# A fitted model's guesses

Within ML-r2SCAN, TaNb2Cr3 [P4/mmm] is found to have an elastic shear modulus of 68 GPa.
Within ML-r2SCAN, Sc7Zn2Mo8O26 [Pnma] is found to have an elastic shear modulus of 74 GPa.